Task: estimate the ML-r2SCAN+rVV10 result for a-SiCaYON (29.6 at.% Si, 10.4 at.% Ca, 1.7 at.% Y, 30.9 at.% O and 27.4 at.% N) (remark: a learned potential made the glass).
Answer: Young's modulus 122 GPa

Q: What does ML-r2SCAN+rVV10 give for amorphous Zn45Ge26P16Al13 oxide (remark: a learned potential made the glass)?
A: The Young's modulus is 78 GPa.

Task: estimate the ML-r2SCAN+rVV10 result for amorphous zirconium yttrium niobium oxide (Y/(Zr+Y+Nb) = 0.14, Nb/(Zr+Y+Nb) = 0.14) (remark: a learned potential made the glass).
Answer: Young's modulus 130 GPa

Task: estimate the ML-r2SCAN result for a-Zr-N-Ni (32 at.% N and 18 at.% Ni, balance Zr) (remark: a learned potential made the glass; the modulus is about 15% above a fully relaxed glass's).
Answer: Young's modulus 150 GPa

Task: estimate the ML-r2SCAN+rVV10 result for amorphous lanthanum scandium zirconium titanium oxide (Sc/(La+Sc+Zr+Ti) = 0.29, Zr/(La+Sc+Zr+Ti) = 0.2, Ti/(La+Sc+Zr+Ti) = 0.17) (remark: a learned potential made the glass).
Answer: Young's modulus 110 GPa

Q: What does ML-r2SCAN+rVV10 give for amorphous Ta48Nb26Ni21Zr5 oxide (remark: a learned potential made the glass)?
A: The Young's modulus is 88 GPa.

Q: What does ML-r2SCAN+rVV10 give for amorphous Si75La21Hf4 oxide (remark: a learned potential made the glass)?
A: The Young's modulus is 68 GPa.

Q: What does ML-r2SCAN give for amorphous Co32Fe29Ta23B16 (remark: a learned potential made the glass; the modulus is about 15% above a fully relaxed glass's)?
A: The Young's modulus is 177 GPa.